These calculated values have been blurred a little, so none is exact.

For diffusion of the Ga_{Nb}-Va_{Nb} complex in Nb (Im-3m, bcc), the approximate r2SCAN impurity-vacancy binding energy (positive for attraction) is 0.38 eV.
Evaluating the valence band lineup (InAs measured from GaSb) for the InAs-on-GaSb(001) heterointerface with approximate HSE06 gives -0.49 eV.
Result for antimony occupying the arsenic site at the boundary between the In₀.₅Al₀.₅As layer and the underlying In₀.₅Ga₀.₅As(001) (areal density 1.44 × 10¹⁴ cm⁻²), approximate HSE06 level, shift in band alignment of In₀.₅Al₀.₅As with respect to In₀.₅Ga₀.₅As: 0.0 eV.
Approximate PBE0 binding energy of the complex (> 0 is attractive) for As_{Si}′ + Va_{Si}′′ → (As_{Si}–Va_{Si})′′′ for the As_{Si}–Va_{Si} complex in alpha-quartz SiO₂ (P3₂21) (remark: As_Si–v_Si(-3) may not be converged; the host may rearrange around v_Si(-2)): about 2.09 eV.
The value we adopt for the approximate r2SCAN minimum energy found with respect to the nearest pair for charge 0 and defect–defect distance 4.73 Å of the Va_{O}–Va_{Sr} complex in tetragonal SrTiO₃ (remark: sensitive to the host's soft mode; the perfect host can distort, which the reference lacks) is about -0.09 eV.
For silicon occupying the gallium site at the boundary between the InAs layer and the underlying GaSb(001) (areal density 1.33 × 10¹⁴ cm⁻²), the approximate HSE06 segregation energy E_seg from the GaSb interior is -0.10 eV.
The approximate HSE06 functional places the segregation energy E_seg from the In₀.₅Ga₀.₅P interior for tin substituted for gallium or indium at the interface between In₀.₅Ga₀.₅P and the GaAs(001) substrate (areal density 1.56 × 10¹⁴ cm⁻²) at -0.12 eV.
The approximate r2SCAN prediction for the segregation energy relative to bulk silicon of the GaP/Si(001) heterojunction with Li incorporated interstitially at the interface (areal density 1.69 × 10¹⁴ cm⁻²) is about 0.05 eV.
For the interface of lanthanum scandate with potassium tantalate on LaScO₃(001) (remark: this method failed a lab check: barrier for electrons), the approximate dielectric-dependent hybrid with spin–orbit coupling conduction band lineup (second layer measured from the first layer) is -2.48 eV.
In this work, the valence band lineup (first layer measured from the second layer) for the interface of Ga₀.₈₁₂₅In₀.₁₈₇₅As with Al₀.₁₈₇₅In₀.₈₁₂₅P on In₀.₁₈₇₅Ga₀.₈₁₂₅As(110) at the approximate HSE06 with spin–orbit coupling level is about 0.6 eV.
Going by approximate HSE06, the E(2+/+) - E_VBM for S on C's site next to S on C's site in 4H-SiC (P63mc) should be 2.50 eV.
Q: What is the approximate r2SCAN minimum energy found with respect to the nearest pair for charge +1 and defect–defect distance 4.84 Å for the Na_{Sr}–Va_{O} complex in tetragonal SrTiO₃ (remark: sensitive to the host's soft mode; the perfect host can distort, which the reference lacks)? A: -0.1 eV.
The entry for a Σ19(331) grain boundary in Cu with substitutional S at the loose site (2-fold supercell) records the approximate r²SCAN (Ansatz, relaxing) ΔE_seg per defect as -0.94 eV.
Modelling diffusion of the Zr_{La}-Va_{La} complex in La₂O₃ (lanthanum oxide) (P-3m1, hexagonal, charge state -2) with approximate r2SCAN, one finds that the highest saddle-point energy for solute jumps is about 2.0 eV.
The valence band lineup (film measured from the substrate) for the SiGe(110)/praseodymium scandate (100) interface (remark: 4f levels left out), according to approximate r²SCAN+rVV10 with HSE06 band edges, is about 4.5 eV.
